Estimates for ideal, clean interfaces

Compound  Method  Remark  Work of separation W_sep [J/m²]
cubic NbN(100)/cubic LuRh₂(110) junction  ML-r2SCAN+rVV10  -  2.92
tetragonal TiAlN₂(110) [rock salt (100)]/cubic BaSnO₃(110) junction  ML-r2SCAN+rVV10  this method failed a lab check: work of separation  2.56
monoclinic MoO₂(100)/cubic ScPt(111) junction  ML-r2SCAN+rVV10  -  2.2
hexagonal Hf₃Al₃C₅(0001)/cubic InAs(111)A junction  ML-r2SCAN+rVV10  this method failed a lab check: work of separation  1.78
orthorhombic Ba₂ZnAs₂(010)/cubic SiC₂N₄(100) junction  ML-r2SCAN+rVV10  -  0.88
I-42d SiO2(110) on Pna21 CdP2(010)  ML-r2SCAN+rVV10  -  1.68
cubic RbH(100)/hexagonal MoTe₂(0001) junction  ML-r2SCAN+rVV10  -  0.3
hexagonal TaB₂(101̄1)/orthorhombic YGe(010) junction  ML-r2SCAN+rVV10  -  2.69